Surrogate-model predictions

cubic In2O3, Br on O's site next to Zr on In's site
functional: ML-predicted HSE06
remark: shallow levels aren't counted
E_C − ε(+4/+2): 2.5 eV

monoclinic ZrO2, one Cl atom in place of a host O atom and the As_O substitutional defect on neighbouring sites
functional: ML-HSE06
remark: shallow levels aren't counted
charge transition level (+4/+3) below the conduction band minimum: 3.18 eV

rutile TiO2, nearest-neighbour configuration of substitutional La on the Ti site and interstitial N
functional: estimated HSE06
remark: shallow levels aren't counted
charge transition level (+3/+2) below the conduction band minimum: 2.9 eV

4H-SiC in P63mc, nearest-neighbor pair of a tellurium atom occupying a silicon site and sulfur replacing a carbon atom
functional: estimated HSE06
remark: shallow levels aren't counted
charge transition level (+2/+1) below the conduction band minimum: 0.89 eV

alpha-Al2O3 in R-3c, C_Al-Na_i pair
functional: surrogate HSE06
remark: shallow levels aren't counted
transition level below conduction band (-3/-4): 1.15 eV

diamond, Cl at an interstitial site with As on the C sublattice as its nearest neighbour
functional: ML-predicted HSE06
remark: shallow levels aren't counted
depth of the +1/0 level below the CBM: 2.43 eV

rock-salt MgO, single Sr atom replacing Mg adjacent to In on the Mg sublattice
functional: estimated HSE06
remark: shallow levels aren't counted
transition level below conduction band (+1/0): 0.51 eV

HfZrO4 in Pc, interstitial K beside Fe in place of one Hf atom, an ordered alloy
functional: ML-HSE06
remark: shallow levels aren't counted
charge transition level (-1/-2) below the conduction band minimum: 0.5 eV

wurtzite GaN in P63mc, one N atom in place of a host Ga atom with Ge occupying one Ga site as its nearest neighbour
functional: surrogate HSE06
remark: shallow levels aren't counted
+2/+1 thermodynamic level below the CBM: 2.01 eV

rutile SnO2, complex of a Ca atom occupying a Sn site and W replacing a Sn atom
functional: ML-HSE06
remark: shallow levels aren't counted
charge transition level (+2/+1) below the conduction band minimum: 2.77 eV

wurtzite AlN, Ga in place of one Al atom paired with a Co_i interstitial
functional: surrogate HSE06
remark: shallow levels aren't counted
+2/+1 transition level relative to the CBM (downward): 3.97 eV

InGaZnO4 in P2/m, Zn atom occupying a Ga site paired with a Zr atom occupying an In site, an ordered alloy
functional: estimated HSE06
remark: shallow levels aren't counted
+1/0 level below the conduction band minimum: 2.64 eV

hexagonal La2O3, complex of a single F atom replacing O and the Mo_La substitutional defect at nearest-neighbour separation
functional: surrogate HSE06
remark: shallow levels aren't counted
CBM-referenced depth of ε(-2/-3): 0.27 eV

2H-MoS2 in P63/mmc, C occupying one Mo site next to F on the S sublattice
functional: estimated HSE06
remark: shallow levels aren't counted
energy of the 0/-1 transition below the conduction band bottom: 0.89 eV